* C3H9F2CuNO2 (P21/c): ML-r2SCAN+rVV10 shifted to the HSE06 gap n(589 nm) 1.55
* MgO₄Ti₂ (P2₁): ML-r2SCAN+U and HSE06 maximum IR mode intensity 925 km/mol